Estimates, from a fitted model

ML-estimated band-gap energy [eV]
ZnTlLiTe3 | 0.85
Zn0.95Cd0.05In2Te4 | 1.46
Yb4Au2O9 | 2.79
Er0.25Tm0.75In3S6 | 1.46
ZrAg2S3 | 1.53
CuTlHgSe4Si | 1.43
NbNiNO2 | 1.62
RbPS5 | 2.87
Eu0.04Li0.96SiB6 | 2.04
Si0.94As0.06 | 1.03
K5Sb(AsSe3)4 | 1.67
Pb0.4Ca0.3Sr0.09Mg0.21WO4 | 3.80
Ba2AlAgS4 | 2.94
LiLa2NbO5.97S0.03 | 3.87
Sn0.71Al0.29O2 | 4.22
Rb2Hg3S4 | 2.64
PdCl2O6 | 2.38
V1.9Ti0.1O3 | 0.43
NiC2(ON)2 | 3.43
NaLa(IO3)4 | 4.38
K3O3Ru | 1.00
SrLu2S4 | 2.97
K9Ag2Sb2As3S16 | 2.12
Ge0.73Si0.3Te | 0.64